Surrogate-model predictions

formula; case; functional; remark; acceptor level (-/0) above E_v [eV]
AlN; C on the N site next to P on the N site; ML-estimated HSE06; shallow levels aren't counted; 2.16